About these data: all values are estimated by a machine-learned model of the named method and are neither calculated nor measured. Some random noise has been added.

For substitutional Bi on the O site and interstitial Cu in adjacent positions in the monoclinic HfO2 lattice (remark: all defects neutral), we find the estimated HSE06 defect-defect binding energy to be about 3.1 eV.
Modelling the Zn interstitial paired with one vanadium atom in an interstitial position at nearest-neighbour distance in CeO2 with estimated HSE06, one finds that the binding energy (energy released when two neutral defects form a neutral pair) is 0.8 eV.
At the estimated HSE06 level, the binding energy (neutral pair relative to its separate neutral parts, positive if bound) for an extra vanadium atom between lattice sites next to Ta at an interstitial site in bixbyite Y2O3 is 1.7 eV.
The pair binding energy (neutral charge states, negative if unbound) that estimated HSE06 assigns to a defect pair in InGaAs2 with an interstitial W atom next to substitutional Nb on the In site is about 1.5 eV.
We report the estimated HSE06 binding energy (separated minus paired, all defects neutral) for an interstitial Cu atom next to Br at a site normally held by O in Ga2O3 as -0.9 eV.
If estimated HSE06 is used for a single Co atom replacing Zn in the first coordination shell of a single Te vacancy in zinc-blende ZnTe, the resulting binding energy (drop in energy from two distant neutral defects to one neutral pair) is 0.5 eV.
When the nearest-neighbour pair of F on the O sublattice and the Fe_Si substitutional defect in hafnon, HfSiO4 is treated with estimated HSE06, the neutral complex binding energy is 5.5 eV.
The estimated HSE06 prediction for the pair binding energy of a single Pt atom replacing B directly beside an interstitial Ag atom in zinc-blende BAs (remark: all defects neutral) is about 1.46 eV.
If you need the neutral-pair binding energy (positive when the pair is more stable than its separate neutral parts) for an extra Ta atom between lattice sites in the first coordination shell of Bi on the O sublattice in monoclinic HfO2, estimated HSE06 gives 3.11 eV.
The estimated HSE06 number for the pairwise binding energy of Sb on the O sublattice and interstitial Mo on neighbouring sites in SrTiO3 (I4/mcm) (remark: all defects neutral) is 2.8 eV.
If estimated HSE06 is used for one Mn atom in place of a host Ge atom as a nearest neighbour of a single Ge vacancy in rutile GeO2 (remark: all defects neutral), the resulting defect-pair binding energy is about 2.6 eV.
The estimated HSE06 result for the pair binding energy (energy of the isolated neutral defects minus that of the neutral pair) of the first-neighbour pair formed by the Pd_i defect and a single S atom replacing As in BAs is 1.5 eV.
Note that the estimated HSE06 neutral complex binding energy for the first-neighbour pair formed by Nb at a site normally held by In and substitutional Co on the In site in InP (F-43m) is about 1.0 eV.
For the nearest-neighbour configuration of a single Nb atom replacing Ga and P on the As sublattice in In0.5Ga0.5As, with In and Ga in alternate (001) planes (the real alloy is mostly random), the defect-pair binding energy (all species neutral, positive for attraction) expected from estimated HSE06 is 0.45 eV.
The value we adopt for the estimated HSE06 complex binding energy (sum of the two neutral formation energies minus that of the neutral pair) of a complex of one C atom in an interstitial position and substitutional Br on the O site at nearest-neighbour separation in SiO2 is 2.0 eV.
Next is the first-neighbour pair formed by S at a site normally held by As and Si at a site normally held by As in BAs, where estimated HSE06 puts the complex binding energy (sum of the two neutral formation energies minus that of the neutral pair) at about 1.8 eV.
Method: estimated HSE06; property: pairwise binding energy; structure: the 1NN complex of an interstitial W atom with an extra Cu atom between lattice sites in cuprite Cu2O (remark: all defects neutral); value: about 1.5 eV.
